Estimates, from a fitted model

For each compound: ML-estimated linear thermal expansion coefficient [ppm/K]; ML-estimated formation enthalpy [eV/atom]; ML-estimated thermal conductivity [W/(m K)]; ML-estimated Youngs modulus [GPa]; ML-estimated bulk modulus B [GPa]
CsNdRh4S8 = 11.2, -0.95, 2.31, 94, 80
TiHfInSi = 9.9, -0.61, 21.7, 178, 123
Mn0.73V0.27 = 15.6, -0.18, 11.5, 197, 126
K9Eu3Ge12O32F2 = 12.7, -2.35, 2.08, 75, 63
TaH6NO4 = 21.5, -1.33, 1.20, 46.2, 32.4
In1.31Ga0.69O3 = 7.7, -2.04, 11.3, 198, 189
Ca3AgICl6 = 22.5, -2.22, 0.71, 26.9, 27.6
CrBi2W2O12 = 10.9, -1.82, 1.45, 80, 59